These calculated values have been blurred a little, so none is exact

| Crystal | Symmetry | System | Method | Remark | Result |
|---|---|---|---|---|---|
| InP | - | vacancy-mediated Sn diffusion on the In sublattice, doubly negative | approximate HSE06 | - | migration barrier (in all three dimensions) 1.73 eV |
| GaP | F-43m | Ca migration by the interstitial mechanism, zinc-blende, charge +2 | approximate r²SCAN | - | migration barrier (in all three dimensions) 1.75 eV |
| GaAs | F-43m | Mg migration by the vacancy mechanism, zinc-blende, on Ga's site, paired with a vacancy of Ga, charge -4 | approximate r²SCAN | The guest and the vacancy have formal charges of one sign, so they may repel, and be kept together only by the definition; In r2SCAN a form with the empty site further from the guest, or the host further rearranged, lies up to 0.2 eV below the lowest compact form; The r2SCAN search in 216 sites also met a path whose top is at only about 1.8 eV | migration barrier (in all three dimensions) 2.19 eV |
| Ge | Fd-3m | Si migration by the vacancy mechanism, diamond-cubic, on Ge's site, paired with a vacancy of Ge, charge -2, unpaired electrons: 2 | approximate HSE06 | The lowest form has the vacancy as far from the guest as the definition allows, so they may repel, and be kept together only by the definition; At the lowest form or the saddle a carrier is only weakly bound, and spreads over much of the supercell; If the spin changes on the way, to 0 unpaired electrons, the barrier in r2SCAN could be as low as 0.39 eV; If the spin changes on the way, to 0 unpaired electrons, the barrier in HSE06 could be as low as 0.41 eV | migration barrier (in all three dimensions) 0.45 eV |
| rhombohedral LaAlO<sub>3</sub> | - | diffusion of interstitial Br, singly positive | approximate HSE06 | - | migration barrier (in all three dimensions) 2.01 eV |
| MgO | Fm-3m | Zn migration by the interstitial mechanism, rock-salt, charge 0 | approximate r²SCAN | - | migration barrier (in all three dimensions) 1.25 eV |
| wurtzite BeO | - | vacancy-mediated C diffusion on the O sublattice, doubly negative | approximate HSE06 | At the highest saddle the closed shell isn't the lowest electronic state | migration barrier (within the (0 0 1) plane) 5.61 eV |
| ZnO | - | diffusion of interstitial Mg, doubly positive | approximate r²SCAN | - | migration barrier (within the (0 0 1) plane) 1.3 eV |
| GaSb | - | diffusion of interstitial P, singly negative | approximate r²SCAN | The final single points moved r2SCAN's barrier by +0.25 eV, so it depends on the k-points, or on which electronic state a run finds | migration barrier (in all three dimensions) 0.75 eV |
| bulk 2H-WSe<sub>2</sub> | - | diffusion of interstitial Be, doubly positive | approximate HSE06 | - | migration barrier (within the (0 0 1) plane) 0.66 eV |
| β-Ga<sub>2</sub>O<sub>3</sub> | - | diffusion of interstitial Ti, doubly positive | approximate r²SCAN | In r2SCAN a form with the displaced host atom further from the guest, or the host further rearranged, lies up to 0.2 eV below the lowest compact form; In r2SCAN, at the highest saddle, a mostly filled level lies 0.21 eV above the host's conduction edge, so with that method's gap the defect may not hold this charge there; The program warned of excitonic_instability at the lowest form or on the highest hop, so an electronic state may not be the lowest; At the highest saddle the closed shell isn't the lowest electronic state | migration barrier (along [0 0 1]) 1.38 eV |
| La2O3 | P-3m1 | S migration by the interstitial mechanism, hexagonal, charge +2 | approximate HSE06 | - | migration barrier (within the (0 0 1) plane) 1.02 eV |
| zinc-blende ZnS | - | vacancy-mediated Cl diffusion on the S sublattice, singly positive | approximate HSE06 | - | migration barrier (in all three dimensions) 3.24 eV |
| HfSiO4 | I41/amd | Pt migration by the interstitial mechanism, zircon-type, charge +2 | approximate HSE06 | - | migration barrier (along [0 0 1]) 1.42 eV |
| ZnSe | - | diffusion of interstitial As, singly positive | approximate r²SCAN | - | migration barrier (in all three dimensions) 0.71 eV |
| hexagonal BN | - | diffusion of interstitial Zn, doubly positive | approximate HSE06 | - | migration barrier (within the (0 0 1) plane) 0.37 eV |